Estimates, from a fitted model

ML-estimated highest phonon frequency ω_max [cm⁻¹]
KSeO3F: 914
Li2H7N3: 3507
KLa(NH2)4: 3447
CsNaPdC2: 1862
ZnSi0.05Ge0.95P2: 432
Ce0.15Y2Zr1.85O7: 778
BaGe3O9Ti0.1Zr0.9 [#188]: 925
RbSeO4: 954
NaSr4Mo2N7: 974
TiH2O3: 2653
Zn2CuWO6 [#14]: 842
MnClF: 399
Ba2InSbO6: 753
AgTa(IrO3)2: 752
CaAg(TeO4)2: 775
CdAg(SO4)2: 1208